Formula; Functional; Remark; ΔEc (β-Al1.5Ga0.5O3 relative to β-Al0.75In0.25GaO3) [eV]
β-Al0.75In0.25GaO3/β-(Al0.75Ga0.25)2O3 heterostructure grown on β-AlIn0.25Ga0.75O3(−201); an ML model of a dielectric-dependent hybrid with spin–orbit coupling; this method failed a lab check; 0.7